A fitted model's guesses for materials that may not exist:

compound & symmetry & system & functional & remark & result \\
\hline
amorphous Ge$_{17}$As$_{25}$Si$_{58}$ & - & - & ML-r2SCAN+rVV10 & a learned potential made the glass & E-modulus 81 GPa \\
Fr6Cr7SeBr25 & P63/mmc & (10-11) surface & ML-r2SCAN+U+rVV10 & - & surface energy 0.28 J m⁻² \\
Ag3Te & Pm-3m & - & ML-r2SCAN+D4 & - & bulk modulus K 78 GPa \\
Sr$_{3}$Pd$_{2}$Ag$_{3}$ & Cmcm & - & ML-DFT-r2SCAN & - & bulk modulus K 45.8 GPa \\
Hf$_{3}$O$_{3}$N$_{2}$ & Cm & calcium atom occupying a hafnium lattice site & ML-r2SCAN with HSE06 band edges & further charges may be stable & (0/-1) CTL above the VBM 0.52 eV \\
a-Si0.69Al0.31O1.34N0.34 & - & - & ML-r2SCAN+rVV10 & a learned potential made the glass & mass per unit volume 2.64 g/cm^3 \\
Rb2Zn3O4 & C2/c & (221) surface & ML-DFT-r2SCAN & - & surface energy 0.58 J m⁻² \\
Ti$_{2}$NiAu$_{4}$ & Cmcm & (100) surface & ML-DFT-r2SCAN & - & E$_{vac}$ − E$_{F}$ 4.62 eV \\
Sn$_{3}$Ti electrode on a-Al$_{2}$O$_{3}$, with 7 O/nm² at the interface & - & - & ML-DFT-r2SCAN & a learned potential made the glass; this method failed a lab check & effective work function 4.71 eV \\
Rb2OsI5Cl & I4mm & - & ML-r2SCAN+rVV10 & - & electron band mass 4.3 m_e \\
CuZn(110) on a HfGeO$_{4}$(001) (scheelite structure) substrate & - & - & ML-r2SCAN+rVV10 with HSE06 band edges & - & n-type SBH 1.71 eV \\
SnV$_{2}$O$_{6}$ & P-1 & - & ML-r2SCAN+U and HSE06 & - & static k value 25.6 \\
amorphous Ta37Sc32Si18Al13 oxide & - & - & an ML model of a learned potential & - & density (d) 5.03 g/cm^3 \\
amorphous Ge$_{46}$N$_{22}$Te$_{32}$ & - & - & ML-r2SCAN+rVV10 & a learned potential made the glass & E-modulus 40.8 GPa \\
Be$_{4}$Tl$_{3}$In$_{6}$Co$_{2}$Cl$_{21}$ & P31m & - & ML-r2SCAN+U+rVV10 & - & m$_{h}$* 4.3 m_e \\
Fe$_{2}$NbAl & Fm-3m & - & ML-r2SCAN, quasi-harmonic to first order & - & α$_{V}$/3 at 300 K (r2SCAN) 6.1 10⁻⁶/K \\